At the ML-r2SCAN meta-GGA level, the (110) face of BaIrO₃ in C2/c, no. 15 shows an adsorption energy of H by r2SCAN of -1.06 eV.